Estimates for ideal, clean interfaces

Formula, Method, Remark, Result
Cu (111) (Fm-3m)/Ge (111) (Fd-3m), ML-estimated r²SCAN+rVV10, this method failed a lab check: work of separation, interface separation energy 2.46 J m-2
P63/mmc Zr3Al3C5(0001) on R-3m Bi2GeTe4(0001), ML-estimated r²SCAN+rVV10, this method failed a lab check: work of separation, interface separation energy 1.33 J m-2
LaOF (101) (P4/nmm)/Na2S (111) (Fm-3m), ML-estimated r²SCAN+rVV10, -, interface separation energy 0.41 J m-2
Cu (111) (Fm-3m)/NiMnSb (111) (F-43m), ML-estimated r²SCAN+rVV10, -, interface separation energy 2.83 J m-2
Li3As (10-10) (P6_3/mmc)/C (111) (Fd-3m), ML-estimated r²SCAN+rVV10, -, interface separation energy 1.66 J m-2
W (111) (Im-3m)/Ca4As2O (001) (I4/mmm), ML-estimated r²SCAN+rVV10, this method failed a lab check: work of separation, interface separation energy 1.62 J m-2
Cu (111) (Fm-3m)/YCuS2 (001) (Pnma), ML-estimated r²SCAN+rVV10, this method failed a lab check: work of separation, interface separation energy 0.87 J m-2
BaO (001)–Ti (0001) interface, ML-estimated r²SCAN+rVV10, this method failed a lab check: a work of adhesion's change between two substrates, work of interfacial separation per unit area 1.63 J m-2
Zr3Al3C5 (0001) (P6_3/mmc)/Cs (111) (Im-3m), ML-estimated r²SCAN+rVV10, -, interface separation energy 0.75 J m-2
MgPd (110) (Pm-3m)/Nb2GaC (0001) (P6_3/mmc), ML-estimated r²SCAN+rVV10, -, interface separation energy 3.42 J m-2
ScPt3 (100) (Pm-3m)/SrZrO3 (110) (Pm-3m), ML-estimated r²SCAN+rVV10, this method failed a lab check: work of separation, interface separation energy 1.87 J m-2
MnSb (10-10) (P6_3/mmc)/BiScO3 (010) (Cc), ML-estimated r²SCAN+rVV10, this method failed a lab check: work of separation, interface separation energy 1.21 J m-2
YPd3 (100) (Pm-3m)/CaS (100) (Fm-3m), ML-estimated r²SCAN+rVV10, this method failed a lab check: work of separation, interface separation energy 1.59 J m-2
P63/mmc Be(0001) on I-42d CuPN2(110), ML-estimated r²SCAN+rVV10, this method failed a lab check: work of separation, interface separation energy 3.07 J m-2
SnSb2Te4 (0001) (R-3m)/La2O3 (01-11) (P-3m1), ML-estimated r²SCAN+rVV10, -, interface separation energy 0.42 J m-2
SrPd2 (110) (Fd-3m)/ErMg (110) (Pm-3m), ML-estimated r²SCAN+rVV10, -, interface separation energy 2.89 J m-2